Surrogate-model predictions

zinc(II) oxide, manganese-copper pair (Mn$_{Zn}$–Cu$_{Zn}$) | surrogate HSE06 hybrid DFT | binding energy of the complex for neutral pair from neutral constituents (isolated defects minus complex): 0.24 eV